# Estimates from a network trained on simulations for materials that may not exist (not first-principles results)

- amorphous Co39B23Fe27Al11: ML-r²SCAN (remark: a learned potential made the glass; the modulus is about 15% above a fully relaxed glass's) Young's modulus of elasticity 183 GPa